- Cl4Fr2GdI6Na2Tl3 (Fm-3m, No. 225): ML-r2SCAN+rVV10 me* 6.0 m0
- O4PtV (P42/n, No. 86): ML-r2SCAN+U me* 2.40 m0
- Na3Ta2MoO9 (C2/m): ML-r2SCAN+U me* 0.61 m0
- Sr2SnPtO6 (C2/c): ML-DFT (r2SCAN) me* 1.20 m0
- Sr4Sn2Te9 (Pbam): ML-r2SCAN+rVV10 me* 0.40 m0
- InLaO3 (P63/mmc, No. 194): ML-DFT (r2SCAN) me* 0.39 m0
- BiLi3O3 (R-3, No. 148): ML-r2SCAN+rVV10 me* 1.36 m0
- Cl7F3Mo3O6 (Cmcm, No. 63): ML-r2SCAN+rVV10 me* 6.5 m0
- At2Br3CdS (C2/m, No. 12): ML-r2SCAN+rVV10 me* 1.24 m0
- ClF6LaTi (P4/nmm, No. 129): ML-DFT (r2SCAN) me* 14.7 m0
- O4SbSc (P21/c, No. 14): ML-r2SCAN+rVV10 me* 0.49 m0
- B4CaO11Si2 (Pnma, No. 62): ML-r2SCAN+rVV10 me* 0.60 m0